Surrogate-model predictions (not calculations):

Calculations on aluminum(001)/Sr-ended strontium stannate (010) with ML-r2SCAN+rVV10 (remark: this method failed a lab check) yield a θ_c of 94 deg.
With ML-r2SCAN+rVV10, we obtain for niobium(110)/quartz-type germanium dioxide (0001) (remark: this method failed a lab check) a θ_c of 98 deg.
Calculations on TiN(001) on TiAl-ended Ti3AlC(111) (antiperovskite structure) with ML-r2SCAN+rVV10 (remark: this method failed a lab check) yield a θ_c of 60 deg.
With ML-r2SCAN+rVV10, we obtain for CuPd(110)/rutile-type silica(100) (remark: this method failed a lab check) a θ_c of 140 deg.
Calculations on W(110) on LaOBr(001) (matlockite structure) with ML-r2SCAN+rVV10 (remark: this method failed a lab check) yield a θ_c of 151 deg.
Calculations on Ir(111) on PdSi(011) (MnP structure) with ML-r2SCAN+rVV10 (remark: this method failed a lab check) yield a θ_c of 74 deg.
Calculations on gold(001)/TiSi-ended pentatitanium trisilicide (10−11) with ML-r2SCAN+rVV10 (remark: this method failed a lab check) yield a θ_c of 0 deg.
With ML-r2SCAN+rVV10, we obtain for thallium(0001)/baddeleyite-type hafnium oxide (001) (remark: this method failed a lab check) a θ_c of 79 deg.
With ML-r2SCAN+rVV10, we obtain for Fe(110) on Ti2N(110) (anti-rutile structure) (remark: this method failed a lab check) a θ_c of 76 deg.
Calculations on Re(0001) on Si2N2O(010) (sinoite structure) with ML-r2SCAN+rVV10 (remark: this method failed a lab check) yield a θ_c of 102 deg.
With ML-r2SCAN+rVV10, we obtain for Pt3Sn(111) on NaCl(110) (rock salt structure) (remark: this method failed a lab check) a θ_c of 134 deg.
With ML-r2SCAN+rVV10, we obtain for cobalt aluminide (110)/tantalum carbide (110) (remark: this method failed a lab check) a θ_c of 61 deg.
Calculations on osmium(0001)/N-ended Ti3AlN(001) with ML-r2SCAN+rVV10 (remark: this method failed a lab check) yield a θ_c of 79 deg.
Calculations on molybdenum(110)/Sc-ended scandium diboride (11−21) with ML-r2SCAN+rVV10 (remark: this method failed a lab check) yield a θ_c of 97 deg.
Calculations on lead(001)/molybdenum dioxide (−101) with ML-r2SCAN+rVV10 (remark: this method failed a lab check) yield a θ_c of 85 deg.
Calculations on rhenium(0001)/dititanium nitride (111) with ML-r2SCAN+rVV10 (remark: this method failed a lab check) yield a θ_c of 78 deg.
Calculations on lithium(110)/molybdenum disilicide (001) with ML-r2SCAN+rVV10 (remark: this method failed a lab check) yield a θ_c of 0 deg.
Calculations on aluminum(001)/lanthanum scandate (010) with ML-r2SCAN+rVV10 (remark: this method failed a lab check) yield a θ_c of 72 deg.
Calculations on titanium aluminide (101)/palladium silicide (11−21) with ML-r2SCAN+rVV10 (remark: this method failed a lab check) yield a θ_c of 45 deg.
Calculations on molybdenum(110)/nickel germanide (111) with ML-r2SCAN+rVV10 (remark: this method failed a lab check) yield a θ_c of 82 deg.
Calculations on tin(100)/corundum-type indium oxide (0001) with ML-r2SCAN+rVV10 (remark: this method failed a lab check) yield a θ_c of 42 deg.
With ML-r2SCAN+rVV10, we obtain for Pt3Sn(111)/V-ended vanadium aluminum carbide (0001) (remark: this method failed a lab check) a θ_c of 1 deg.
With ML-r2SCAN+rVV10, we obtain for titanium nitride (001)/diplatinum silicide (112) (remark: this method failed a lab check) a θ_c of 84 deg.
With ML-r2SCAN+rVV10, we obtain for silver(111)/magnesium fluoride (100) (remark: this method failed a lab check) a θ_c of 138 deg.
Calculations on yttrium(0001)/diplatinum silicide (101) with ML-r2SCAN+rVV10 (remark: this method failed a lab check) yield a θ_c of 1 deg.
Calculations on magnesium(0001)/Ti-ended Ti2GaC(0001) with ML-r2SCAN+rVV10 (remark: this method failed a lab check) yield a θ_c of 0 deg.
Calculations on cobalt(0001)/tantalum monoboride (101) with ML-r2SCAN+rVV10 (remark: this method failed a lab check) yield a θ_c of 42 deg.
With ML-r2SCAN+rVV10, we obtain for RuAl(110) on Mo-ended SrMoO3(001) (cubic perovskite structure) (remark: this method failed a lab check) a θ_c of 93 deg.
With ML-r2SCAN+rVV10, we obtain for gold(001)/lanthanum phosphate (010) (remark: this method failed a lab check) a θ_c of 129 deg.
With ML-r2SCAN+rVV10, we obtain for Os(0001) on Ti-ended Ti2AlC(0001) (211 MAX structure) (remark: this method failed a lab check) a θ_c of 46 deg.
With ML-r2SCAN+rVV10, we obtain for rhenium(0001)/lead fluoride (110) (remark: this method failed a lab check) a θ_c of 139 deg.
Calculations on aluminum(111)/potassium bromide (110) with ML-r2SCAN+rVV10 (remark: this method failed a lab check) yield a θ_c of 135 deg.